Output of a DFT surrogate:

With ML-r²SCAN, we obtain for Hf5CoBi2 (No. 140) a formation energy of -0.25 eV/atom.
With ML-r2SCAN+rVV10, we obtain for Zn2BeO3 (No. 44) a formation energy of -2.05 eV/atom.